monoclinic C<sub>16</sub>H<sub>14</sub>BN<sub>6</sub>Tl (P2<sub>1</sub>), temperature: 300 K by ML-r²SCAN => median heat-carrier lifetime 3.7 ps
K2Zr3OF12 (R-3m), at 300 K by ML-r²SCAN => median heat-carrier lifetime 3.5 ps
rhombohedral FeMoF<sub>6</sub> (R-3), temperature: 300 K by ML-r²SCAN+U => median heat-carrier lifetime 6 ps
orthorhombic CsDyBeSe<sub>3</sub> (Cmcm), temperature: 300 K by ML-r²SCAN+rVV10 => median heat-carrier lifetime 10 ps